All values below are estimates from a machine-learned model of what the named method would give, not calculations or measurements. Some random noise has been added.

For a complex of tungsten replacing silicon and a vanadium interstitial in sinoite (Si2N2O), surrogate DFT-HSE06 gives the pair binding energy for neutral defects (positive = bound) as about 4.9 eV.
The binding energy of the complex (neutral pair from neutral constituents, energy cost of separating the pair) obtained with surrogate DFT-HSE06 for a Si-for-O substitution neighboring a N-for-O substitution in monoclinic zirconium(IV) oxide is 1.1 eV.
Next is the ($\mathrm{Ni_{i}}$ + $\mathrm{Sb_{O}}$) complex in ceria (CeO$_2$), where surrogate DFT-HSE06 puts the complex binding energy for neutral pair from neutral constituents (positive = bound) at 1.67 eV.
Applied to interstitial nickel complexed with a barium-for-zinc substitution in cubic ZnSe, surrogate DFT-HSE06 gives the pairing energy (neutral pair from neutral constituents, positive = bound) as about 0.9 eV.
System: the Pt interstitial next to the vanadium interstitial in tetragonal SnO; functional: surrogate DFT-HSE06; E_bind (positive means attraction) for neutral defects: about 0.7 eV.
Modelling the Ta_i-Ti_i associate in sinoite (Si2N2O) with surrogate DFT-HSE06, one finds that the pair binding energy (neutral defects, energy cost of separating the pair) is 2.6 eV.
Within the surrogate DFT-HSE06 approximation, the binding energy of the complex (neutral pair from neutral constituents, positive if bound) for the complex formed by Pt in an interstitial position and Cu in an interstitial position in anatase TiO2 takes the value 0.3 eV.
Note on Na at an interstitial site adjacent to W at an interstitial site (Naᵢ–Wᵢ) in zincblende ZnTe: binding energy (positive if they attract) (between neutral defects) with surrogate DFT-HSE06 is 0.71 eV.
For the complex binding energy for neutral defects (energy released on pairing) for a beryllium atom occupying an aluminum lattice site complexed with a chromium atom occupying an aluminum lattice site in AlAs, the surrogate DFT-HSE06 value is about 0.3 eV.
Modelling an extra W atom on the monolayer with one C atom adsorbed on the sheet as its nearest neighbour in monolayer WS₂ (remark: all defects neutral) with surrogate DFT-HSE06, one finds that the pairwise binding energy is 0.2 eV.
